Learned estimates of DFT results for real and hypothetical materials

With ML-r²SCAN+rVV10, we obtain for monoclinic AuBS (space group P2_1) a bulk modulus K of 79 GPa.
With ML-r²SCAN+rVV10 on a learned potential's paths, we obtain for v_{Ge} migration in tetragonal Pb4GeS5 (space group I4) (ion charge: 2, path: the easiest) a migration barrier of 1.47 eV.